Surrogate-model predictions

When Fm-3m Au(111) on P21/c XeF3(10-1) is calculated with ML-r2SCAN+rVV10 (remark: this method failed a lab check: work of separation), the work of separation is 0.3 J/m².

When Pm-3m Sr3SnO(110) on Fm-3m Ag(111) is calculated with ML-r2SCAN+rVV10, the work of separation is 1.04 J/m².

We ran ML-r2SCAN+rVV10 on rhombohedral Ba₂BiSbO₆(101̄4) deposited on cubic BaSnO₃(110) and found that its work of separation is 2.55 J/m².

When perovskite Ti₃AlC(100) deposited on orthorhombic InS(100) is calculated with ML-r2SCAN+rVV10 (remark: this method failed a lab check: work of separation), the work of separation is 2.46 J/m².

We ran ML-r2SCAN+rVV10 on monoclinic Co₂Al₉(101) deposited on rhombohedral PdCoO₂(011̄2) and found that its work of separation is 2.76 J/m².

We ran ML-r2SCAN+rVV10 on I4/mmm Hf3Te2(001) on P63/mmc Zn(0001) and found that its work of separation is 0.51 J/m².

We ran ML-r2SCAN+rVV10 on Au(001) bonded to V₂C(111) (remark: this method has passed no lab check, and failed one on pairs that react) and found that its work of separation is 3.2 J/m².

When Fm-3m Ni(100) on P6222 NbSi2(0001) is calculated with ML-r2SCAN+rVV10, the work of separation is 4.94 J/m².